Estimated by a model fitted to DFT

When the Cu (110) (Fm-3m)/ErAuSn (110) (F-43m) interface is calculated with estimated r²SCAN+rVV10 (remark: this method failed a lab check: work of separation), the work of separation is 2.62 J/m².
When the TaN (10-10) (P-62m)/Ca3Ti2O7 (110) (Cmc2_1) interface is calculated with estimated r²SCAN+rVV10 (remark: this method failed a lab check: work of separation), the work of separation is 2.36 J/m².
When the V3Si (110) (Pm-3n)/Sc3InN (100) (Pm-3m) interface is calculated with estimated r²SCAN+rVV10, the work of separation is 3.53 J/m².
We ran estimated r²SCAN+rVV10 on the NiSi (011) (Pnma)/La (0001) (P6_3/mmc) interface and found that its work of separation is 3.24 J/m².
We ran estimated r²SCAN+rVV10 on the Pd (110) (Fm-3m)/Ta2C (01-11) (P-3m1) interface and found that its work of separation is 4.42 J/m².
When the YB2 (11-20) (P6/mmm)/BiOBr (001) (P4/nmm) interface is calculated with estimated r²SCAN+rVV10 (remark: this method failed a lab check: work of separation), the work of separation is 0.84 J/m².
We ran estimated r²SCAN+rVV10 on the YNi2 (111) (Fd-3m)/Ti3Al (0001) (P6_3/mmc) interface and found that its work of separation is 3.33 J/m².
When the YCo5 (10-10) (P6/mmm)/Pt (100) (Fm-3m) interface is calculated with estimated r²SCAN+rVV10, the work of separation is 4.38 J/m².